{"formula": "R-3m SrSn2As2(0001) on P63/m Ca5P3O12F(0001)", "xc": "ML-r²SCAN+rVV10", "remark": "this method failed a lab check", "interface separation energy [J/m²]": 0.32}